Output of a DFT surrogate for materials that may not exist (not simulated directly):

Calculations on the F<sub>O</sub> defect in ZnAl<sub>10</sub>O<sub>16</sub> in R3m (in the growth regime where the defect forms most readily) with ML-r²SCAN with HSE06 band edges (remark: further charges may be stable) yield a defect formation enthalpy with the Fermi energy at midgap of 0.19 eV. Calculations on the Mo<sub>As</sub> defect in ordered AlSb<sub>0.125</sub>As<sub>0.875</sub> in F-43m (in the growth regime where the defect forms most readily) with ML-r²SCAN with HSE06 band edges (remark: further charges may be stable) yield a defect formation enthalpy with the Fermi energy at midgap of 2.92 eV. With ML-r²SCAN with HSE06 band edges, we obtain for the v<sub>Li</sub> defect in Li<sub>3</sub>LaO<sub>3</sub> in P2<sub>1</sub>/c (in the growth regime where the defect forms most readily) (remark: further charges may be stable) a defect formation enthalpy with the Fermi energy at midgap of -0.37 eV. Calculations on the Te<sub>S</sub> defect in BiS<sub>2</sub> in C2/m (in the growth regime where the defect forms most readily) with ML-r²SCAN+rVV10 with HSE06 band edges (remark: further charges may be stable) yield a defect formation enthalpy with the Fermi energy at midgap of 0.49 eV.